Rough figures, taken from calculations and perturbed at random.

System: the N_{O}–Li_{i} complex in wurtzite zinc oxide (P63mc); functional: approximate hybrid DFT (HSE06); binding energy (positive if they attract) (Fermi level at mid-gap): 0.54 eV.
Approximate HSE06 with spin–orbit coupling | the junction between InAs and InP0.4375As0.5625, coherently strained to (001)-oriented InAs | hole barrier from the first layer into the second | 0.11 eV
Approximate DFT (r2SCAN) predicts the vacancy formation energy for W-vacancy-assisted migration of W-site Zr in bcc tungsten (Im-3m) to be about 3.6 eV.
As for the crystalline Sr/a-HfO2 interface (remark: a learned potential made the glass), the unrelaxed work of separation with approximate DFT (r2SCAN) comes out at about 2.19 J/m².
[approximate hybrid DFT (HSE06)] The binding energy (positive if they attract) (Fermi level at mid-gap) for the V_{Ga}–V_{Sb} complex in cubic gallium antimonide (remark: v_Sb can rearrange into a lower defect) is 1.71 eV.
For Sb in place of Ge or Si at the interface of Si0.75Ge0.25 on Si(110) (1.19×10¹⁴ per cm²) (remark: the alloy is an ordered stand-in), we find the approximate hybrid DFT (HSE06) segregation energy (from the interior of Si) to be -0.07 eV.
Result for wide sample 3 of the a-Ti0.50(Si,Ge)0.50/Si0.5Ge0.5 contact stack with Se in place of Ge in the film (site 3, coordination shell of 4 Ti and 3 Si), approximate HSE06 (VASP, unrelaxed) level, shift of the electron barrier: about -0.11 eV.
Note on a bilayer with In2Se3-tet on top of SnSe: electron barrier from the lower sheet into the upper with approximate r2SCAN+rVV10 with HSE06 band edges is -1.00 eV.
Our approximate r2SCAN+rVV10 with HSE06 band edges estimate of the conduction offset (film less substrate) for Pnma CaMnO3(010) on R-3c NdAlO3(01-12) (remark: 4f levels left out) is -4.82 eV.
Modelling Zn replacing Al or Ga at the interface of AlAs grown on GaAs(001) (0.78×10¹⁴ per cm²) with approximate DFT (r2SCAN), one finds that the segregation energy (from the interior of AlAs) is -0.24 eV.
What does approximate hybrid DFT (HSE06) give for the transition level below conduction band (+7/+5) of the C_{O}–Li_{i} complex in m-hafnium oxide (remark: the host may rearrange around C_O–Li_i(+7); C_O–Li_i(+7) may not be converged; C_O–Li_i(+5) may not be converged)? about 3.80 eV.
We report the approximate hybrid DFT (HSE06) metastable transition level above valence band (-1/-2) for the P_{Si}–V_{Zr} complex in zirconium silicate (I41/amd) (remark: P_Si–v_Zr can rearrange into a lower defect) as 1.9 eV.
Based on approximate hybrid DFT (HSE06), the binding energy (positive if they attract) (between neutral defects) for the In_{Ga}–Li_{i} complex in hexagonal gallium nitride is estimated at about -0.3 eV.
Result for Bi in place of Ge at the interface of GaAs on Ge(001) (0.78×10¹⁴ per cm²), approximate DFT (r2SCAN) level, segregation energy (from the interior of Ge): 0.03 eV.
